Estimates, from a fitted model

For each compound: ML-estimated lattice constant c [Å]; ML-estimated thermal conductivity λ [W/(m K)]
Rb2NiS2 [I4/mmm] 12.2 1.44
Au4Al8Dy [I4/mmm, No. 139] 13.3 19.6
TlBr3 [P63/m] 8.1 0.457
GaAlNd [P63/mmc, No. 194] 5.3 15.9
BiZr3O [P63/mmc, No. 194] 8.8 7.7
NiNaCO3F [P-6c2, No. 188] 9.9 2.89
Pb2Zn2Mg [I4/mmm, No. 139] 10.7 28.9
V6ZrSi6 [P6/mmm, No. 191] 6.7 10.8
Fe3Bi7 [P63/mmc, No. 194] 5.9 4.62
Ru2KAs2 [I4/mmm, No. 139] 13.1 12.4
RbCrSe2 [R3m] 25.2 1.73
Ni2GaV2 [P4/mbm, No. 127] 3.84 7.9
Ti3Co5Te2 [P4/mbm] 5.9 9.9
Ho0.09Sm0.91Mg0.6Sb2 [P4/nmm, No. 129] 9.4 9.6
Hf0.74V0.26B2 [P6/mmm] 4.77 65
Mn2O12Sr7Zn [R32, No. 155] 11.7 1.51
CuGa3Lu [I4mm] 10.6 34.6
DySnAl0.92Ga0.08 [P-62m] 6.4 15.7
Ni0.0025Pd0.0475Bi2Te3 [R-3m] 37.7 1.28
InBa3B3O9 [R-3, No. 148] 13.0 2.19
Y2Ba6Ge4O17 [P63/mmc, No. 194] 13.1 2.03
PdCuCeAs2 [P-3m1, No. 164] 8.3 4.56
Nd2P [I4/mmm, No. 139] 16.5 8.4
Si2Ni6As [P-62m, No. 189] 3.74 18.5